Predictions of a model fitted to DFT for materials that may not exist:

zinc sulfide (100) (F-43m)/gallium nitride (11-20) (P63mc) heterostructure by ML-r²SCAN+rVV10 with HSE06 band edges => VBM of ZnS relative to GaN -0.4 eV
LaO(NO3) [Pcca], C on N's site by ML-r²SCAN with HSE06 band edges (remark: further charges may be stable) => (1+/0) thermodynamic transition level above the valence band edge 1.4 eV
amorphous La0.7Ti0.3O1.41N0.16/4H-SiC insulator-semiconductor interface by ML-r²SCAN with hybrid band edges (remark: a learned potential made the glass; this method failed a lab check) => conduction-edge offset (La0.7Ti0.3O1.41N0.16 minus 4H-SiC) 0.2 eV
cubic Fe [Im-3m], dilute Au solute by ML-DFT (r2SCAN) => E_sol relative to the pure solute element 1.2 eV
Y2OSe2 [Ibam], (010) surface by ML-DFT (r2SCAN) => ionisation energy 5.5 eV
Li6Te2S [I4/mmm], interstitial S by ML-hybrid DFT (HSE06) (remark: further charges may be stable) => (1+/0) thermodynamic transition level above the valence band edge 0.3 eV
NaNdGeO4 [Pnma] by ML-hybrid DFT (HSE06) => high-frequency relative permittivity 3.0
InAlP (In content 31.25%)/In0.125Al0.125Ga0.75P heterojunction, strained to InP (001) by ML-HSE06 + spin-orbit coupling (remark: this method failed a lab check) => CBM of In0.125Al0.125Ga0.75P relative to In0.3125Al0.6875P 0.0 eV
amorphous Ta0.49Ge0.32Si0.1Sr0.09O2.155 by ML-DFT (r2SCAN) (remark: a learned potential made the glass) => ε(0) 12
tetragonal Fe3Ir4Al [P4/mmm] by ML-r²SCAN, quasi-harmonic to first order => average linear CTE at 300 K (r2SCAN) 8 10⁻⁶/K
amorphous hafnium oxide with a largely disordered SnY overlayer by ML-DFT (r2SCAN) (remark: a learned potential made the glass; this method failed a lab check) => effective work function 3.4 eV
C38H18O12Y2 [P-1] by ML-r²SCAN+rVV10 => electron band mass 6 m_0
amorphous Y0.5Ge0.5O0.76N0.33/germanium insulator-semiconductor interface by ML-r²SCAN with hybrid band edges (remark: a learned potential made the glass; this method failed a lab check) => conduction-edge offset (Y0.5Ge0.5O0.76N0.33 minus Ge) 1.6 eV
amorphous Ga12Ge62S17Sb9 by ML-r²SCAN+D3 (remark: a learned potential made the glass) => estimated electronic band gap ignoring tail states 1.3 eV
bilayer InAuP2S6 by ML-r²SCAN+rVV10 (remark: this method failed a lab check) => W_sep 0.25 J/m²
tetragonal HfPuC2 [P4/mmm], (113)-oriented surface by an ML model of the study of adsorption in HSE06+D4 (starting from r²SCAN's structures) => H* adsorption energy ΔE_ads (hybrid DFT, HSE06+D4) -1.0 eV